Values estimated by a neural network for known or invented materials (not simulated directly)

Crystal & Symmetry & Method & Estimated dE_g^dir/d ln V [eV] \\
\hline
strontium molybdenum oxide (Sr5MoO8) & Pnnm, no. 58 & ML-r²SCAN & -0.5 \\